Surrogate-model predictions

- CuAu$_{3}$(110) [Pm$\bar{3}$m] on top of BaTiO$_{3}$(11$\bar{2}$0) [R3m]: surrogate r²SCAN+rVV10 (remark: this method failed a lab check: work of separation) work of separation 1.33 J/m²
- Pn-3m Cu2O(110) on Fm-3m CaSe(100): surrogate r²SCAN+rVV10 work of separation 1.21 J/m²